Machine-learning estimates for materials that may not exist (not calculations):

Au [Fm-3m], dilute Rh solute by ML-r2SCAN → heat of solution from its element 0.53 eV
bcc calcium, dilute-limit P incorporation by ML-r2SCAN → heat of solution from its element -1.92 eV
Nb [Im-3m], dilute Al solute by ML-r2SCAN → heat of solution from its element -0.75 eV